Estimates, from a fitted model

# ML-estimated θ_D [kelvins]; ML-estimated volume per atom [Å³]
Li₃Fe₃Te₂F₂₀ is 307 13.10
Cr₆CoMo₆ is 460 13.63
CuNiF₄ (Cmmm) is 410 11.12
GdZnCu₄ is 289 15.08
RuP1.168V1.752 (Im-3) is 430 12.93
Eu₂Ru₇ is 254 16.75
Tb₂Fe₂Si₀.₄Ge₁.₆C is 357 16.15
Sr₂CuTe₀.₆₇W₀.₃₃O₆ is 398 12.48
PrCdNi4 is 303 15.07
Gd₃Fe₅S₁₂ is 294 19.56
GeSe₀.₉S₀.₁ (Pnma) is 225 22.7
MgFe3O is 478 11.44
Ca₀.₇Sr₀.₃Pd₃P is 235 17.02
Ba₂TlSbTe₅ is 143 36.4
TbAl₈Fe₂ is 504 16.00
Nb₀.₈Al₀.₂ is 298 17.62
Li₃Eu₂Cl₉ is 227 22.7
V0.22Ta0.78 is 253 17.28
SrAl4Rh2 (P4/ncc) is 383 17.88
Ge₂Pd (I4₁/acd) is 255 16.99
Zr₃AlCN is 537 15.16
Al₁.₃₉Co₀.₆₁ is 598 13.60
Er₂Cu₂Ge is 291 18.96
Cd₀.₃Sn₀.₇Se₀.₃Te₀.₇ is 178 29.4